Machine-learning estimates:

When LaPd₄Si₂ in P4₂/mnm is calculated with ML-r2SCAN, the ΔHf is -0.8 eV/atom.